Approximate values from a learned model for materials that may not exist

We ran ML-PBEsol + spin-orbit coupling on AgSb$_{2}$Y in P4/nmm and found that its bulk resistivity at room temperature is 22.3 micro-ohm cm.
When the (Mn_Lu + Lu_Mn) defect complex in Lu$_{2}$MnYb in P6$_{3}$/mmc (charge: 0) is calculated with ML-r2SCAN, the energy required to interchange two atoms on nearby lattice sites is 1.59 eV.
We ran ML-r²SCAN+U on BiCaMoO6 in C2 and found that its effective mass of a hole (m*$_{h}$) is 5.7 m0.
When K$_{3}$NaO$_{7}$P$_{2}$ in P$\bar{4}$m2 is calculated with ML-r2SCAN, the heat of formation is -2.45 eV atom⁻¹.
We ran ML-r2SCAN on Y3AlGe2W6C3 in P-4m2 and found that its heat of formation is -0.34 eV atom⁻¹.
We ran ML-r2SCAN on CuFeY in Cmcm and found that its unscreened plasma frequency is 2.85 eV.
When an Er-for-Hg substitution ($\mathrm{Er_{Hg}}$) in As$_{4}$HgIn$_{4}$Se in R3m is calculated with ML-r²SCAN+rVV10 with HSE06 band edges (remark: further charges may be stable; 4f levels left out), the E(+/0) - E$_{VBM}$ is 0.29 eV.
When Mn$_{9}$Te$_{8}$ in Ia$\bar{3}$ is calculated with ML-HSE06, the estimated band gap is 0.84 eV.